* Y4Ni2AlGe4 [C2/m]: ML-r²SCAN plasma frequency 2.47 eV
* Ag$_{4}$Au$_{10}$MgNbPt [Cmmm]: ML-r²SCAN plasma frequency 4.37 eV
* AuBiLi [F$\bar{4}$3m]: ML-r²SCAN plasma frequency 6.05 eV
* GaPPdSr [P4/nmm]: ML-r²SCAN plasma frequency 4.49 eV